Q: What does ML-r2SCAN+rVV10 give for a film of CuPd(110) on YTaO$_{4}$(010) (M′-fergusonite type) (remark: this method failed a lab check)?
A: The work of separation is 0.81 J/m2.

Q: What does ML-r2SCAN+rVV10 give for Al(111) on V2C(111) (ζ-Fe2N structure) (remark: this method failed a lab check)?
A: The work of separation is 3.15 J/m2.

Q: What does ML-r2SCAN+rVV10 give for a film of Cd(0001) on TiSi-terminated Ti$_{5}$Si$_{3}$(10$\bar{1}$1) (Mn5Si3 type) (remark: this method failed a lab check)?
A: The work of separation is 1.89 J/m2.

Task: estimate the ML-r2SCAN+rVV10 result for a film of Tl(0001) on HfO$_{2}$(001) (baddeleyite structure) (remark: this method failed a lab check).
Answer: work of separation 0.54 J/m2

Q: What does ML-r2SCAN+rVV10 give for Mo(110) on BaO-ended BaZrO3(001) (cubic perovskite structure) (remark: this method failed a lab check)?
A: The work of separation is 0.93 J/m2.

Task: estimate the ML-r2SCAN+rVV10 result for a film of Ag(001) on Pd$_{2}$Si(11$\bar{2}$1) (Fe2P type) (remark: this method failed a lab check).
Answer: work of separation 2.30 J/m2

Q: What does ML-r2SCAN+rVV10 give for Al(111) on Al-ended Ti3AlC2(0001) (312 MAX structure) (remark: this method failed a lab check)?
A: The work of separation is 2.16 J/m2.

Q: What does ML-r2SCAN+rVV10 give for a film of CuAu(101) on TaSi$_{2}$(0001) (C40 type) (remark: this method failed a lab check)?
A: The work of separation is 3.04 J/m2.

Task: estimate the ML-r2SCAN+rVV10 result for a film of Au(001) on Ti-terminated Ti$_{5}$Si$_{3}$(0001) (Mn5Si3 type) (remark: this method failed a lab check).
Answer: work of separation 3.50 J/m2

Q: What does ML-r2SCAN+rVV10 give for a film of CuZn(110) on OsO$_{2}$(110) (rutile type) (remark: this method failed a lab check)?
A: The work of separation is 2.02 J/m2.

Q: What does ML-r2SCAN+rVV10 give for a film of Pb(111) on Y$_{2}$Si$_{2}$O$_{7}$(111) (thortveitite type) (remark: this method failed a lab check)?
A: The work of separation is 0.42 J/m2.

Task: estimate the ML-r2SCAN+rVV10 result for a film of TiN(001) on Sr-terminated SrMoO$_{3}$(001) (cubic perovskite type) (remark: this method failed a lab check).
Answer: work of separation 0.92 J/m2

Task: estimate the ML-r2SCAN+rVV10 result for a film of Nb(110) on VC(001) (rock salt type) (remark: this method failed a lab check).
Answer: work of separation 4.04 J/m2

Q: What does ML-r2SCAN+rVV10 give for a film of Sr(111) on SrSnO$_{3}$(001) (orthorhombic perovskite type) (remark: this method failed a lab check)?
A: The work of separation is 2.61 J/m2.

Q: What does ML-r2SCAN+rVV10 give for a film of AgMg(110) on MoN(0001) (δ-MoN type) (remark: this method failed a lab check)?
A: The work of separation is 2.41 J/m2.

Task: estimate the ML-r2SCAN+rVV10 result for Ir(111) on ZnAl2O4(001) (spinel structure) (remark: this method failed a lab check).
Answer: work of separation 1.08 J/m2

Q: What does ML-r2SCAN+rVV10 give for a film of Zn(0001) on La$_{2}$SiO$_{5}$($\bar{1}$01) (X1 oxyorthosilicate type) (remark: this method failed a lab check)?
A: The work of separation is 0.70 J/m2.

Task: estimate the ML-r2SCAN+rVV10 result for Ti(0001) on N-ended Ta2N(11−21) (ε-Fe2N structure) (remark: this method failed a lab check).
Answer: work of separation 4.81 J/m2

Q: What does ML-r2SCAN+rVV10 give for Co(0001) on RuB2(110) (ruthenium diboride structure) (remark: this method failed a lab check)?
A: The work of separation is 4.26 J/m2.

Q: What does ML-r2SCAN+rVV10 give for a film of Hf(0001) on NaTaO$_{3}$(120) (orthorhombic perovskite type) (remark: this method failed a lab check)?
A: The work of separation is 2.10 J/m2.

Q: What does ML-r2SCAN+rVV10 give for a film of Cu(001) on TeO$_{2}$(100) (paratellurite type) (remark: this method failed a lab check)?
A: The work of separation is 0.74 J/m2.

Q: What does ML-r2SCAN+rVV10 give for NiAl(110) on HfGeO4(001) (scheelite structure) (remark: this method failed a lab check)?
A: The work of separation is 1.05 J/m2.

Task: estimate the ML-r2SCAN+rVV10 result for a film of Pt$_{3}$Sn(111) on Sc$_{2}$O$_{3}$(110) (bixbyite type) (remark: this method failed a lab check).
Answer: work of separation 1.19 J/m2

Task: estimate the ML-r2SCAN+rVV10 result for a film of Pb(111) on Al-terminated Nb$_{2}$AlC(0001) (211 MAX type) (remark: this method failed a lab check).
Answer: work of separation 1.58 J/m2